Fe(110) on Ta2C(01−11) (anti-CdI2 structure)
functional: ML-r²SCAN+rVV10
remark: this method failed a lab check
interfacial cleavage energy: 4.21 J/m^2

film of Cu(001) on rhombohedral MoB2-type MoB<sub>2</sub>(10−14)
functional: ML-r²SCAN+rVV10
remark: this method failed a lab check
interfacial cleavage energy: 3.32 J/m^2

CuPd(110) on Ta2Si(101) (CuAl2 structure)
functional: ML-r²SCAN+rVV10
remark: this method failed a lab check
interfacial cleavage energy: 4.19 J/m^2

film of TiAl(101) on C49-type ZrSi<sub>2</sub>(001)
functional: ML-r²SCAN+rVV10
remark: this method failed a lab check
interfacial cleavage energy: 3.14 J/m^2

film of Al<sub>3</sub>Sc(111) on B-terminated aluminium diboride-type TaB<sub>2</sub>(0001)
functional: ML-r²SCAN+rVV10
remark: this method failed a lab check
interfacial cleavage energy: 2.88 J/m^2

Ce(111) on TaN(110) (rock salt structure)
functional: ML-r²SCAN+rVV10
remark: this method failed a lab check
interfacial cleavage energy: 3.77 J/m^2

film of Li(110) on B-terminated aluminium diboride-type TiB<sub>2</sub>(0001)
functional: ML-r²SCAN+rVV10
remark: this method failed a lab check
interfacial cleavage energy: 3.85 J/m^2

CuZn(110) on B-ended VB2(0001) (aluminium diboride structure)
functional: ML-r²SCAN+rVV10
remark: this method failed a lab check
interfacial cleavage energy: 3.12 J/m^2

film of Nb(110) on Ca-terminated orthorhombic perovskite-type CaSnO<sub>3</sub>(010)
functional: ML-r²SCAN+rVV10
remark: this method failed a lab check
interfacial cleavage energy: 1.50 J/m^2

Cu(001) on NaF(110) (rock salt structure)
functional: ML-r²SCAN+rVV10
remark: this method failed a lab check
interfacial cleavage energy: 0.57 J/m^2

Rh(111) on B-ended Mo2B(001) (CuAl2 structure)
functional: ML-r²SCAN+rVV10
remark: this method failed a lab check
interfacial cleavage energy: 5.03 J/m^2

La(111) on YVO4(100) (zircon structure)
functional: ML-r²SCAN+rVV10
remark: this method failed a lab check
interfacial cleavage energy: 1.61 J/m^2

film of Ir(111) on TiAl-terminated antiperovskite-type Ti<sub>3</sub>AlC(001)
functional: ML-r²SCAN+rVV10
remark: this method failed a lab check
interfacial cleavage energy: 4.90 J/m^2

film of Ag(111) on aluminium diboride-type YB<sub>2</sub>(10−11)
functional: ML-r²SCAN+rVV10
remark: this method failed a lab check
interfacial cleavage energy: 2.05 J/m^2

film of Zr(0001) on α-MoB-type MoB(112)
functional: ML-r²SCAN+rVV10
remark: this method failed a lab check
interfacial cleavage energy: 4.53 J/m^2

film of Hf(0001) on rock salt-type TiC(001)
functional: ML-r²SCAN+rVV10
remark: this method failed a lab check
interfacial cleavage energy: 3.68 J/m^2

film of Tl(0001) on rock salt-type VC(001)
functional: ML-r²SCAN+rVV10
remark: this method failed a lab check
interfacial cleavage energy: 1.04 J/m^2

film of Na(110) on Ti-terminated 312 MAX-type Ti<sub>3</sub>SiC<sub>2</sub>(0001)
functional: ML-r²SCAN+rVV10
remark: this method failed a lab check
interfacial cleavage energy: 1.41 J/m^2

film of Na(110) on CrB-type TaB(101)
functional: ML-r²SCAN+rVV10
remark: this method failed a lab check
interfacial cleavage energy: 1.33 J/m^2

film of Al(111) on ZrO<sub>2</sub>(110) (polar orthorhombic hafnia type)
functional: ML-r²SCAN+rVV10
remark: this method failed a lab check
interfacial cleavage energy: 1.45 J/m^2

film of Ag(111) on orthorhombic perovskite-type YAlO<sub>3</sub>(100)
functional: ML-r²SCAN+rVV10
remark: this method failed a lab check
interfacial cleavage energy: 0.88 J/m^2

Sc(0001) on C-ended WC(0001) (tungsten carbide structure)
functional: ML-r²SCAN+rVV10
remark: this method failed a lab check
interfacial cleavage energy: 6.26 J/m^2

film of AgMg(110) on fluorite-type CdF<sub>2</sub>(111)
functional: ML-r²SCAN+rVV10
remark: this method failed a lab check
interfacial cleavage energy: 1.23 J/m^2

film of Au(111) on A-type sesquioxide-type La<sub>2</sub>O<sub>3</sub>(0001)
functional: ML-r²SCAN+rVV10
remark: this method failed a lab check
interfacial cleavage energy: 0.76 J/m^2